These calculated values have been blurred a little, so none is exact

With approximate HSE06, we obtain for N at a site normally held by O directly beside Sc occupying one Zr site in monoclinic ZrO2 a ε(+2/+1) referenced to the valence band edge of 1.71 eV.